Crystal & Space group & Case & Theory & Remark & Result \\
\hline
Cu$_{2}$CrCs$_{2}$F$_{14}$ & P6$_{3}$ & - & ML-DFT (r2SCAN) & - & effective hole mass 28 m_e \\
amorphous La0.9Y0.1O1.09N0.27 on 4H-SiC & - & - & ML-r²SCAN with hybrid band edges & a learned potential made the glass; this method failed a lab check & conduction band offset of the insulator with respect to the semiconductor -0.3 eV \\
NbSi3P4IrRh & Pm & - & ML-DFT (r2SCAN) & - & formation energy -0.6 eV/atom \\
Ba3SiS5 & Pnma & - & ML-r²SCAN and r²SCAN+rVV10 & - & static relative permittivity 12 \\
Pa-3 CuS2(100) on I4/mmm Na4OI2(001) & - & - & ML-r²SCAN+rVV10 & this method failed a lab check & W$_{sep}$ 0.3 J m⁻² \\
a-Sc$_{21.1}$Hf$_{8.2}$Ta$_{6.4}$O$_{64.2}$ & - & - & ML-r²SCAN+rVV10 & a learned potential made the glass & dens. 6.3 g/cm^3 \\
RbNdSb2O7 & P4/mmm & - & ML-hybrid DFT (HSE06) & - & high-frequency relative permittivity 3.5 \\
Co$_{3}$Cs$_{2}$Te$_{2}$S$_{2}$ & R3 & - & ML-DFT (r2SCAN) & - & shear modulus 14 GPa \\
Cr$_{2}$K$_{2}$HAsO$_{10}$ & P3$_{2}$ & - & ML-DFT (r2SCAN) & - & static relative permittivity 7 \\
In$_{0.625}$Al$_{0.375}$As$_{0.8125}$P$_{0.1875}$/InP interface grown on AlP$_{0.375}$Sb$_{0.625}$(110) & - & - & ML-HSE06 + SOC & this method failed a lab check & conduction band offset of the second layer with respect to the first layer -0.1 eV \\
a-GeSiSbSe (atomic ratio Ge:Si:Sb:Se = 17:5:7:71) & - & - & ML-r²SCAN with HSE06's shift & a learned potential made the glass; this method failed a lab check & predicted optical band gap (Tauc) 1.7 eV \\
SrGeTeO$_{6}$ & P$\bar{3}$1c & - & ML-r²SCAN and HSE06 & - & static relative permittivity 9 \\
single-layer ZrSe$_{2}$ supported on W(111) & - & - & ML-r²SCAN+rVV10 & - & unrelaxed work of separation W$_{sep}$ 2.0 J m⁻² \\
AlAs0.625P0.375/Al0.5625Ga0.4375As on In0.3125Al0.6875P(001) & - & - & ML-HSE06 + SOC & this method failed a lab check & valence band offset of the first layer with respect to the second layer -0.5 eV \\
IrMg$_{3}$S$_{5}$ & Pnnm & - & ML-DFT (r2SCAN) & - & formation energy -1.2 eV/atom \\
SnGeO2 & Pmc21 & neutral O vacancy, O-rich & ML-r²SCAN+rVV10 & - & ΔE$_{f}$ 4.0 eV \\
ZnCdSe (Zn content 18.75%)/InAlP (In content 18.75%) interface grown on In$_{0.375}$Al$_{0.625}$As(001) & - & - & ML-HSE06 + SOC & this method failed a lab check & valence band offset of the first layer with respect to the second layer -0.2 eV \\
a-Al$_{20.1}$Ba$_{8.3}$Hf$_{7.1}$Te$_{3.9}$O$_{60.6}$ & - & - & ML-r²SCAN+rVV10 & a learned potential made the glass & dens. 5.1 g/cm^3 \\
CoMgY$_{2}$C & P2/m & - & ML-DFT (r2SCAN) & - & free-carrier plasma frequency 2.3 eV \\
ZrWOs & Imma & (101) surface & ML-DFT (r2SCAN) & - & vacuum work function 3.0 eV \\
GaPa$_{3}$Zr$_{2}$Si$_{2}$Sb$_{2}$ & Amm2 & - & ML-DFT (r2SCAN) & - & predicted band gap 0.0 eV \\
Mg10H18As2Pb & C2/c & - & ML-hybrid DFT (HSE06) & - & predicted band gap 2.4 eV \\
ZrCa$_{4}$N$_{4}$ & C2/c & - & ML-r²SCAN+rVV10 & - & formation energy -1.3 eV/atom \\
amorphous Al53Si47 oxynitride with 39% N & - & - & ML-DFT (r2SCAN) & a learned potential made the glass & energy of formation -2.2 eV/atom \\
GeO$_{2}$ & Ibam & (011) face, from the bulk band edges & ML-DFT (r2SCAN) & - & ionization potential (IP) 9.5 eV \\
Ti$_{3}$Ho$_{2}$O$_{8}$ & R$\bar{3}$m & - & ML-r²SCAN+U & - & shear modulus 64 GPa \\
HgPd$_{9}$Zr$_{2}$ & P4/mmm & (112) face & ML-DFT (r2SCAN) & - & vacuum work function 4.6 eV \\
orthorhombic antiperovskite Sr$_{3}$SiO & - & Sr$_{\mathrm{i}}$ diffusion, ion charge: 2, path: the easiest & ML-r²SCAN+rVV10 on a learned potential's paths & - & E$_{mig}$ 0.2 eV \\
a-GaGeAsTe (atomic ratio Ga:Ge:As:Te = 6:19:38:37) & - & - & ML-r²SCAN+D3 & a learned potential made the glass & predicted band gap (tail states excluded) 1.1 eV \\
AgCu$_{2}$Y$_{4}$LiSe$_{8}$ & P4/mmm & at 300 K & ML-DFT (r2SCAN) & - & κ$_{L}$ (isotopically pure) 1.3 W/mK \\
Cd29Te7Se16S7 & Pmn21 & - & ML-r²SCAN+rVV10 & - & electron band mass 0.13 m_e \\
Al$_{3}$P$_{2}$O$_{8}$ & P2$_{1}$/c & - & ML-r²SCAN+U+rVV10 & - & shear modulus 52 GPa \\